We used a machine-learned model to estimate what the named method would give for every value below; these are not calculations or measurements. Some random noise has been added.

When In(101) on Sr-terminated SrMoO3(001) with oxygen at a coverage of 0.62 ML trapped beneath the film (remark: not checked against measurements) is treated with surrogate r²SCAN, the separation energy per unit area (after relaxation, impurity kept on the side that minimizes the energy) is 1.4 J m-2.
The predicted relaxed separation work (lower of the values for leaving the impurity on the film or on the substrate) for the Ag(001)/MgF2(110) interface after the addition of hydrogen at 0.83 monolayer coverage (remark: this method failed a lab check: a work of adhesion's change between two substrates), using surrogate r²SCAN+rVV10, is 0.6 J m-2.
The short answer is that the surrogate r²SCAN relaxed separation work for an interface holding zirconium at a dose of 7.9e14 cm^-2 between Zn(0001) and V-terminated V3Si(111) (remark: not checked against measurements) is 2.92 J m-2.
The surrogate r²SCAN+rVV10 data give the interfacial work of separation for Pb(111) on Ti-terminated Ti5Si3(10-11) with 2.5e14 silicon atoms per square centimetre trapped beneath the film (remark: this method has passed no lab check, and failed one on pairs that react) as 1.6 J m-2.
In this work, the relaxed work of adhesion for the Bi(0001)/YB6(111) interface with a sheet density of 2.6e14 fluorine atoms per cm² (remark: this method has passed no lab check, and failed one on pairs that react) at the surrogate r²SCAN+rVV10 level is 0.5 J m-2.
